Machine-learning estimates

ML-r2SCAN+rVV10 predicts that MgS (100) [Fm-3m]/KTaO3 (110) [Pm-3m] (remark: this method failed a lab check) has a work of separation of 0.68 J m-2. ML-HSE gives Ba4CdGa4Ge2As4S9 (space group R3m) an ion-clamped dielectric constant of 6.37. an ML model of a dielectric-dependent hybrid+SOC predicts that the β-Al0.5In0.5GaO3/β-Al0.75In0.25GaO3 heterojunction, (010) orientation, at the in-plane lattice constant of β-Al0.25In0.25Ga1.5O3 (remark: this method failed a lab check) has a ΔEv (β-Al0.5In0.5GaO3 relative to β-Al0.75In0.25GaO3) of 0.17 eV. ML-HSE gives an iron substitutional on tin (Fe_{Sn}) in Mg2SnAs2 (magnesium tin arsenide) (space group P-3m1) (remark: further charges may be stable) a (+/0) charge transition level above the VBM of 0.01 eV. ML-r²SCAN gives ScAl3P4 (scandium aluminum phosphide) (space group P2) a static relative permittivity of 11.1. ML-r²SCAN gives Rb3NaW2S8 (rubidium sodium tungsten sulfide) (space group P-3m1) a predicted VBM–CBM gap of 2.31 eV. ML-r²SCAN gives Ca2Sr3Ba3Ge2N8 (space group Imma) an effective mass of holes of 1.79 m₀. ML-r²SCAN predicts that BiSc8As3Te4 (space group R-3m) has a bulk modulus B of 75 GPa. an ML model of a dielectric-dependent hybrid+SOC gives the K0.5Ag0.5TaO3/Ba0.5Pb0.5TiO3 heterojunction, (001) orientation, at the in-plane lattice constant of PrScO3 (remark: this method failed a lab check) a ΔEv (K0.5Ag0.5TaO3 relative to Ba0.5Pb0.5TiO3) of -0.60 eV. ML-r2SCAN+rVV10 predicts that amorphous As37Ge14Te49 (remark: a learned potential made the glass) has a material density of 5.24 g/cm^3. ML-r²SCAN predicts that TbCuBi3As3W2O17 (space group R3) has an effective mass of holes of 11.0 m₀. an ML model of a learned potential predicts that Ta0.52Al0.25Si0.23Ox glass has a mass density ρm of 4.93 g/cm^3. ML-HSE06+SOC gives the In0.6875Al0.3125P/AlAs0.875P0.125 heterojunction, (110) orientation, at the in-plane lattice constant of GaAs (remark: this method failed a lab check) a ΔEv (In0.6875Al0.3125P relative to AlAs0.875P0.125) of 0.08 eV. an ML model of the study of adsorption in HSE06 (starting from r2SCAN's structures) gives the (001) surface plane of LiSi2N3 (space group Imm2) a chlorine adsorption energy calculated with the HSE06 hybrid functional of -0.72 eV. ML-G0W0 with spin-orbit coupling gives Na3PbCl6 (sodium lead chloride) (space group R-3) a predicted VBM–CBM gap of 2.55 eV. ML-r²SCAN predicts that the (11-28) surface plane of Ti-Ag-Au compound TiAgAu (space group P63/mmc) has an energy of adsorption of CO (r²SCAN meta-GGA) of -1.77 eV.